- SbTe$_2$AsRu$_2$ (space group P-1): ML-r2SCAN, from the Fermi surface directionally averaged Drude plasma energy 1.2 eV
- 69.3HfO$_2$·20.3Al$_2$O$_3$·10.5Nb$_2$O$_5$ glass: ML-r2SCAN with HSE06's shift (remark: a learned potential made the glass; this method failed a lab check) estimated optical band gap (Tauc) 4.4 eV
- NdPdBi(110) (F-43m) on top of SiS$_2$(100) (Ibam): ML-r2SCAN+rVV10 (remark: this method failed a lab check) work per unit area to separate the interface into two free surfaces 0.4 J/m²
- MgPd$_2$Cu(210) (space group Fm-3m): ML-r2SCAN E$_{vac}$ − E$_F$ 4.2 eV